Predictions of a model fitted to DFT for known or invented materials (not simulated directly).

Task: estimate the ML-r²SCAN result for the a-ZrO2–crystalline TiAlN2 interface, interfacial oxygen 4.5 nm⁻² (remark: a learned potential made the glass; this method failed a lab check).
Answer: effective workfunction Φ_eff 4.65 eV

Q: What does ML-r²SCAN give for amorphous Si69Mg24Al7 oxide (remark: a learned potential made the glass)?
A: The predicted electronic gap counting tail states is 4.45 eV.

Q: What does ML-r2SCAN+rVV10 with HSE06 band edges give for a film of NiAl(110) on ZnF2(100)?
A: The Schottky barrier height for electrons is 1.19 eV.

Task: estimate the ML-r2SCAN with HSE06 band edges result for a strontium vacancy in monoclinic SrCaZn2As3 (C2/m) (remark: further charges may be stable).
Answer: (0/−1) acceptor level above the valence band 0.01 eV

Q: What does ML-r²SCAN give for the (001) surface of Er2ZnGa2Pt (C2/c)?
A: The E_vac − EF is 3.72 eV.

Task: estimate the ML-r2SCAN with HSE06 band edges result for PtTe on c-BN(110) (remark: this method failed a lab check).
Answer: Schottky barrier height for electrons 2.83 eV

Task: estimate the ML-HSE06 result for interstitial H in Na3SbS4 (I-43m) (remark: further charges may be stable).
Answer: (+1/0) donor level above the valence band 1.94 eV

Task: estimate the ML-r²SCAN result for the (20-1) surface of Pd5InAl2 (C2/m).
Answer: surface formation energy 1.37 J m⁻²